A fitted model's guesses for real and hypothetical materials.

When triclinic Ti₃Re₄Mo₂Se₁₂ (P1̄) is calculated with ML-r²SCAN, the VB1–VB2 splitting is 0.03 eV.